Learned estimates of DFT results for real and hypothetical materials.

We ran ML-r²SCAN+rVV10 with HSE06 band edges on Pnma Sr2Ge (100)/Pnma BaSi2O5 (100), coincidence cell 2 and found that its valence offset (film less substrate) is 5.6 eV.
We ran ML-r²SCAN+rVV10 with HSE06 band edges on Pmc21 AlInN2 (010) [wurtzite (10-10)]/R-3m B6O (01-12) and found that its valence offset (film less substrate) is -0.8 eV.
When I4/mmm Ba4Sb2O (001)/F-43m ZnTe (110) is calculated with ML-r²SCAN+rVV10 with HSE06 band edges, the valence offset (film less substrate) is 0.7 eV.
We ran ML-r²SCAN+rVV10 with HSE06 band edges on P2/c ScTaO4 (010)/Pna21 ZnSiN2 (010) and found that its valence offset (film less substrate) is -1.6 eV.
We ran ML-r²SCAN+rVV10 with HSE06 band edges on P4mm BaTiO3(110) on Pnnm SrBr2(100) and found that its valence offset (film less substrate) is -0.3 eV.
When Fm-3m Rb2PbCl6(111) on P-1 Te3SeO8(001) is calculated with ML-r²SCAN+rVV10 with HSE06 band edges, the valence offset (film less substrate) is -1.1 eV.
When P21/m HfSe3 (001)/P4/nmm Ba2OTe (001) is calculated with ML-r²SCAN+rVV10 with HSE06 band edges, the valence offset (film less substrate) is -0.5 eV.
We ran ML-r²SCAN+rVV10 with HSE06 band edges on R-3m RbPrSe2(10-14) on P63/mmc AgAlO2(10-10) (remark: 4f levels left out) and found that its valence offset (film less substrate) is 1.4 eV.
When Pmc21 ScAlN2 (010) [wurtzite (10-10)]/R-3m Ba2NF (10-14) is calculated with ML-r²SCAN+rVV10 with HSE06 band edges, the valence offset (film less substrate) is -0.6 eV.
When Pnma MoO3 (100)/Pnma Ca2Ge (001) is calculated with ML-r²SCAN+rVV10 with HSE06 band edges, the valence offset (film less substrate) is -3.0 eV.
When F-43m AlAs (100)/I4/mmm K2MgH4 (001) is calculated with ML-r²SCAN+rVV10 with HSE06 band edges, the valence offset (film less substrate) is 2.1 eV.
We ran ML-r²SCAN+rVV10 with HSE06 band edges on F-43m ZnTe (110)/P-3m1 MgBr2 (0001) and found that its valence offset (film less substrate) is 2.5 eV.
We ran ML-r²SCAN+rVV10 with HSE06 band edges on Fm-3m SrSe(100) on P63/m Si3N4(10-10) and found that its valence offset (film less substrate) is 0.8 eV.
We ran ML-r²SCAN+rVV10 with HSE06 band edges on P3121 Te(10-10) on Fm-3m Ba2MgWO6(100) and found that its valence offset (film less substrate) is 2.5 eV.
We ran ML-r²SCAN+rVV10 with HSE06 band edges on Pnnm Bi2O2S (021)/P3221 SiO2 (10-10) and found that its valence offset (film less substrate) is 2.5 eV.
We ran ML-r²SCAN+rVV10 with HSE06 band edges on P21/c LaVO4 (010)/R-3 BaSnF6 (11-20) and found that its valence offset (film less substrate) is 2.8 eV.
We ran ML-r²SCAN+rVV10 with HSE06 band edges on P-4m2 InGaAs2(112) [zincblende (110)] on Im-3 IrAs3(110) and found that its valence offset (film less substrate) is -0.8 eV.
When P42/mnm ZnF2 (101)/P4/nmm PrOCl (001) is calculated with ML-r²SCAN+rVV10 with HSE06 band edges (remark: 4f levels left out), the valence offset (film less substrate) is -1.7 eV.
When Cmc21 Sr2Nb2O7 (010)/Fd-3m Ge (110), coincidence cell 2 is calculated with ML-r²SCAN+rVV10 with HSE06 band edges, the valence offset (film less substrate) is -4.1 eV.
We ran ML-r²SCAN+rVV10 with HSE06 band edges on R-3m RbErO2(0001) on F-43m BeSe(100) (remark: 4f levels left out) and found that its valence offset (film less substrate) is 2.1 eV.
When I4/mmm Ca4Bi2O (001)/P-3m1 ZrS2 (0001) is calculated with ML-r²SCAN+rVV10 with HSE06 band edges, the valence offset (film less substrate) is 1.9 eV.
When R-3c Ga2O3 (10-11)/Pnma YScO3 (100) is calculated with ML-r²SCAN+rVV10 with HSE06 band edges, the valence offset (film less substrate) is -0.5 eV.
When Pm-3m SrTiO3 (100)/R-3 CaPtF6 (12-32), coincidence cell 2 is calculated with ML-r²SCAN+rVV10 with HSE06 band edges, the valence offset (film less substrate) is 1.5 eV.
When Fm-3m CaO(100) on P42/mnm MgF2(110) is calculated with ML-r²SCAN+rVV10 with HSE06 band edges, the valence offset (film less substrate) is 5.2 eV.